Neither calculated nor measured, every value below is a machine-learned model's estimate of what the named method would find. Some random noise has been added.

Next is an interstitial Ni atom at the germanium(001) face beneath a layer of Ir2Si (remark: an idealized interface), where surrogate r²SCAN puts the segregation energy per atom (most stable interface position minus a position inside the semiconductor) at -2.1 eV.
The surrogate r²SCAN+rVV10 result for the relaxed work of separation of the niobium(110)/lithium fluoride (110) interface with F at a coverage of 0.56 ML (remark: this method failed a lab check: a work of adhesion's change between two substrates) is about 0.8 J/m².
Going by surrogate HSE, the binding energy of the complex (energy cost of separating the pair) for neutral defects for Pd on B's site next to interstitial Ru in cubic BAs (F-43m) should be 1.8 eV.
Question: For the Ru_i defect in the interfacial region of rhodium germanide/germanium(001) (remark: an idealized interface), what is the segregation energy (final minus initial energy as the dopant leaves the semiconductor interior for the best interface site) in surrogate r²SCAN? Answer: about -3.1 eV.
